Learned estimates of DFT results for known or invented materials (not first-principles results)

At the ML-HSE06 level, a Mg_Cu center in tetragonal CuO4P (I-4) (remark: further charges may be stable) shows a (+/0) donor level above the valence band of 0.36 eV.
According to ML-r2SCAN with HSE06 band edges, a Sr_Ag center in hexagonal AgAl2NO4 (P-6m2) (remark: further charges may be stable) has a (+/0) donor level above the valence band of 2.28 eV.
At the ML-HSE06 level, Cl on Se's site in SrLiScAl6Te9Se3 (C2) (remark: further charges may be stable) shows a (+/0) donor level above the valence band of 2.10 eV.
According to ML-HSE06, S on N's site in BaZrN2 (P4/nmm) (remark: further charges may be stable) has a (+/0) donor level above the valence band of 2.09 eV.